Machine-learning estimates, not calculations

HfO2 (space group Pca21), In on Hf's site next to Si on Hf's site
functional: ML-HSE
remark: shallow levels aren't counted
transition level above valence band (-1/-2): 5.18 eV